Within ML-r2SCAN, amorphous SiTeSeS (atomic ratio Si:Te:Se:S = 22:11:20:47) (remark: a learned potential made the glass) is found to have an εs of 6.63. amorphous SnGeP (atomic ratio Sn:Ge:P = 58:29:13) was studied in ML-r2SCAN (remark: a learned potential made the glass), where its εs equals 28.5. Within ML-r2SCAN, amorphous La–Hf–Zr–Si–O–N (25.7 at.% La, 10.8 at.% Hf, 2.9 at.% Zr, 2.1 at.% Si, 35.7 at.% O and 22.8 at.% N) (remark: a learned potential made the glass) is found to have an εs of 25.5. Within ML-r2SCAN, amorphous Te56Sr42Ti2 oxide (remark: a learned potential made the glass) is found to have an εs of 13.9. Within ML-r2SCAN, amorphous Si–Sr–O–N (26.7 at.% Si, 13.8 at.% Sr, 44 at.% O and 15.5 at.% N) (remark: a learned potential made the glass) is found to have an εs of 8.8. amorphous La–Ta–Hf–O–N (24.1 at.% La, 9 at.% Ta, 7.7 at.% Hf, 29.6 at.% O and 29.6 at.% N) was studied in ML-r2SCAN (remark: a learned potential made the glass), where its εs equals 25.6. amorphous Si–Lu–Te–O (15.8 at.% Si, 10.2 at.% Lu, 9.1 at.% Te and 65 at.% O) was studied in ML-r2SCAN (remark: a learned potential made the glass), where its εs equals 9.3. amorphous AsSbSe (atomic ratio As:Sb:Se = 8:36:56) was studied in ML-r2SCAN (remark: a learned potential made the glass), where its εs equals 25.8. amorphous Ga60Si40 oxide was studied in ML-r2SCAN (remark: a learned potential made the glass), where its εs equals 7.5. Within ML-r2SCAN, amorphous Al–B–Hf–O (24.7 at.% Al, 6.9 at.% B, 6.9 at.% Hf and 61.4 at.% O) (remark: a learned potential made the glass) is found to have an εs of 9.5. amorphous Si50Al37Ca13 oxynitride with 25% N was studied in ML-r2SCAN (remark: a learned potential made the glass), where its εs equals 7.8. amorphous Y₃₁.₆Al₈.₄O₆₀ was studied in ML-r2SCAN (remark: a learned potential made the glass), where its εs equals 16.6. Within ML-r2SCAN, amorphous Ga oxynitride with 66% N (remark: a learned potential made the glass) is found to have an εs of 12.5. amorphous Zn–Y–W–O (30.3 at.% Zn, 6.8 at.% Y, 5.6 at.% W and 57.3 at.% O) was studied in ML-r2SCAN (remark: a learned potential made the glass), where its εs equals 15.7. amorphous Si–B–O–N (32.3 at.% Si, 4.4 at.% B, 47.5 at.% O and 15.8 at.% N) was studied in ML-r2SCAN (remark: a learned potential made the glass), where its εs equals 4.64. amorphous TeS (atomic ratio Te:S = 44:56) was studied in ML-r2SCAN (remark: a learned potential made the glass), where its εs equals 18.5. amorphous Zn–Al–O (32.6 at.% Zn, 14 at.% Al and 53.5 at.% O) was studied in ML-r2SCAN (remark: a learned potential made the glass), where its εs equals 10.8. amorphous SnTeSe (atomic ratio Sn:Te:Se = 13:17:70) was studied in ML-r2SCAN (remark: a learned potential made the glass), where its εs equals 14.4. Within ML-r2SCAN, amorphous Zn–Si–Ti–O (32.7 at.% Zn, 8 at.% Si, 3.5 at.% Ti and 55.8 at.% O) (remark: a learned potential made the glass) is found to have an εs of 11.6. amorphous B–Si–O–N (41.7 at.% B, 3.1 at.% Si, 27.6 at.% O and 27.6 at.% N) was studied in ML-r2SCAN (remark: a learned potential made the glass), where its εs equals 4.63. amorphous SiSeS (atomic ratio Si:Se:S = 31:51:18) was studied in ML-r2SCAN (remark: a learned potential made the glass), where its εs equals 5.42. amorphous Zn–In–Sn–Ga–O (23.4 at.% Zn, 10 at.% In, 6.9 at.% Sn, 3 at.% Ga and 56.7 at.% O) was studied in ML-r2SCAN (remark: a learned potential made the glass), where its εs equals 14.4. Within ML-r2SCAN, amorphous Si–Mg–O–N (34.7 at.% Si, 6.1 at.% Mg, 26.6 at.% O and 32.6 at.% N) (remark: a learned potential made the glass) is found to have an εs of 7.5. Within ML-r2SCAN, amorphous GeTeSeS (atomic ratio Ge:Te:Se:S = 6:46:41:7) (remark: a learned potential made the glass) is found to have an εs of 21.1.